Estimated by a model fitted to DFT

With ML-predicted r2SCAN+rVV10, we obtain for cubic ZrMo$_2$(111) on top of cubic AlP(110) (remark: this method failed a lab check: work of separation) a work per unit area to separate the interface into two free surfaces of 3.15 J/m^2.

Calculations on P63/mmc Mg(10-10) on Cmcm InI(111) with ML-predicted r2SCAN+rVV10 (remark: this method failed a lab check: work of separation) yield a work per unit area to separate the interface into two free surfaces of 0.61 J/m^2.

Calculations on L21 Co$_2$MnSn(111) on top of hexagonal Nb$_2$AlC(0001) with ML-predicted r2SCAN+rVV10 yield a work per unit area to separate the interface into two free surfaces of 5 J/m^2.

With ML-predicted r2SCAN+rVV10, we obtain for I4/mcm Cr5B3(101) on I4/m CsAgO(110) (remark: this method failed a lab check: work of separation) a work per unit area to separate the interface into two free surfaces of 1.8 J/m^2.